Values estimated by a neural network for possibly hypothetical materials (not simulated directly).

Compound  Symmetry  Theory  Mean linear thermal expansion coefficient at room temperature from r2SCAN [ppm/°C]
Ti2NbFe9  R-3m  ML-r2SCAN, quasi-harmonic to first order  8.7